Machine-learning estimates, not calculations

Task: estimate the surrogate HSE06 result for F on Te's site next to O on Te's site in zinc-blende CdTe (F-43m) (remark: shallow levels aren't counted).
Answer: (-1/+1) CTL above the VBM 1.45 eV

Q: What does ML-HSE06 give for Ag on Ga's site next to Nb on Ga's site in wurtzite GaN (P63mc) (remark: shallow levels aren't counted)?
A: The acceptor ionization energy (-1/0) is 2.94 eV.

Task: estimate the estimated HSE06 result for a substitutional chlorine impurity at the carbon site neighboring the fluorine interstitial in 3C-SiC (F-43m) (remark: shallow levels aren't counted).
Answer: (+1/+2) CTL above the VBM 1.84 eV

Q: What does ML-estimated HSE06 give for a substitutional magnesium impurity at the germanium site neighboring a substitutional zinc impurity at the silicon site in zinc-blende SiGe (an ordered alloy) (remark: shallow levels aren't counted)?
A: The acceptor ionization energy (-1/0) is 0.27 eV.

Task: estimate the ML-predicted HSE06 result for a substitutional hafnium impurity at the aluminum site neighboring antisite nitrogen on the aluminum sublattice in wurtzite AlN (P63mc) (remark: shallow levels aren't counted).
Answer: acceptor ionization energy (-1/0) 3.18 eV

Q: What does ML-estimated HSE06 give for a substitutional aluminum impurity at the indium site neighboring the nitrogen interstitial in bixbyite In2O3 (Ia-3) (remark: shallow levels aren't counted)?
A: The (0/+1) CTL above the VBM is 2.14 eV.

Task: estimate the surrogate HSE06 result for I on N's site next to Si on N's site in β-Si3N4 (P63/m) (remark: shallow levels aren't counted).
Answer: (+1/+3) CTL above the VBM 2.02 eV

Q: What does ML-HSE06 give for a vacancy of O next to a vacancy of O in monoclinic ZrO2 (P21/c) (remark: shallow levels aren't counted)?
A: The (-2/-1) CTL above the VBM is 5.05 eV.

Q: What does estimated HSE06 give for a substitutional lanthanum impurity at the hafnium site neighboring the copper interstitial in o-HfO2 (Pca21) (remark: shallow levels aren't counted)?
A: The (-2/0) CTL above the VBM is 4.98 eV.

Q: What does estimated HSE06 give for Br on O's site next to C on O's site in β-Ga2O3 (C2/m) (remark: shallow levels aren't counted)?
A: The (-1/+1) CTL above the VBM is 3.33 eV.

Task: estimate the ML-HSE06 result for antisite lanthanum on the oxygen sublattice neighboring the hydrogen interstitial in hexagonal La2O3 (P-3m1) (remark: shallow levels aren't counted).
Answer: (+6/+7) CTL above the VBM 0.25 eV

Task: estimate the ML-predicted HSE06 result for a substitutional zinc impurity at the tungsten site neighboring the iron interstitial in tungstenite (WS2) (P63/mmc) (remark: shallow levels aren't counted).
Answer: (-2/-1) CTL above the VBM 1.4 eV

Task: estimate the ML-predicted HSE06 result for Be on Si's site next to interstitial Cl in Si2N2O (Cmc21) (remark: shallow levels aren't counted).
Answer: acceptor ionization energy (-1/0) 1.07 eV

Q: What does surrogate HSE06 give for a substitutional germanium impurity at the aluminum site neighboring a substitutional strontium impurity at the lanthanum site in rhombohedral LaAlO3 (R-3c) (remark: shallow levels aren't counted)?
A: The acceptor ionization energy (-1/0) is 5.11 eV.

Task: estimate the ML-HSE06 result for C on P's site next to W on In's site in zinc-blende InP (F-43m) (remark: shallow levels aren't counted).
Answer: (0/+1) CTL above the VBM 1.04 eV

Task: estimate the ML-predicted HSE06 result for Ag on Zn's site next to Ge on Zn's site in wurtzite ZnO (P63mc) (remark: shallow levels aren't counted).
Answer: (+1/+2) CTL above the VBM 0.35 eV

Q: What does ML-estimated HSE06 give for a substitutional beryllium impurity at the tin site neighboring a substitutional nitrogen impurity at the oxygen site in rutile SnO2 (remark: shallow levels aren't counted)?
A: The (0/+1) CTL above the VBM is 1.97 eV.

Task: estimate the ML-predicted HSE06 result for a substitutional sulfur impurity at the oxygen site neighboring the lithium interstitial in rock-salt MgO (remark: shallow levels aren't counted).
Answer: (+1/+3) CTL above the VBM 0.26 eV

Q: What does surrogate HSE06 give for Al on Si's site next to Sb on Si's site in alpha-quartz SiO2 (P3221) (remark: shallow levels aren't counted)?
A: The (0/+1) CTL above the VBM is 0.49 eV.

Q: What does ML-predicted HSE06 give for a hafnium divacancy in HfZrO4 (Pc) (an ordered alloy) (remark: shallow levels aren't counted)?
A: The acceptor ionization energy (-1/0) is 1.56 eV.

Q: What does ML-predicted HSE06 give for Lu on Ge's site next to interstitial N in rutile GeO2 (P42/mnm) (remark: shallow levels aren't counted)?
A: The (+1/+2) CTL above the VBM is 0.71 eV.

Task: estimate the ML-predicted HSE06 result for Cl on P's site next to Si on Ga's site in zinc-blende GaP (F-43m) (remark: shallow levels aren't counted).
Answer: (+2/+3) CTL above the VBM 0.76 eV

Q: What does ML-predicted HSE06 give for a substitutional arsenic impurity at the oxygen site neighboring a substitutional magnesium impurity at the beryllium site in bromellite (BeO) (remark: shallow levels aren't counted)?
A: The (-3/-1) CTL above the VBM is 9.04 eV.

Task: estimate the surrogate HSE06 result for a substitutional tantalum impurity at the aluminum site neighboring the chromium interstitial in theta-Al2O3 (remark: shallow levels aren't counted).
Answer: (-2/-1) CTL above the VBM 6.39 eV